Machine-learning estimates, not calculations

rhombohedral Bi2Se3(0001)/monoclinic BiVO4(010); estimated r²SCAN+rVV10; work of separation: 0.27 J/m²
body-centered cubic K(100)/tetragonal Fe2B(211); estimated r²SCAN+rVV10; work of separation: 1.14 J/m²
P63/mmc ZrNi3(10-10) on R-3m Bi4Te3(10-14); estimated r²SCAN+rVV10 (remark: this method failed a lab check: work of separation); work of separation: 2.4 J/m²
hexagonal C(0001)/CsCl-type VTc(110); estimated r²SCAN+rVV10; work of separation: 0.95 J/m²
cubic BaNbO3(100)/monoclinic Ni3Sn4(001); estimated r²SCAN+rVV10; work of separation: 1.58 J/m²
tetragonal Ta5Ge3(110)/cubic RbH(110); estimated r²SCAN+rVV10 (remark: this method failed a lab check: work of separation); work of separation: 1.24 J/m²
tetragonal TiAl(001)/tetragonal SrGa4(112); estimated r²SCAN+rVV10; work of separation: 3.15 J/m²
trigonal GeO2(01-11)/tetragonal Ba2HfS4(001); estimated r²SCAN+rVV10; work of separation: 1.29 J/m²